Machine-learning estimates, not calculations

surrogate r²SCAN+rVV10 predicts that Cmce Ga(100) on F-43m ZnS(111)A (remark: this method failed a lab check: work of separation) has a work of separation W_sep of 0.81 J/m^2.

surrogate r²SCAN+rVV10 gives the I4/mcm W5Si3 (100)/Cmcm ZrSi (001) interface a work of separation W_sep of 2.49 J/m^2.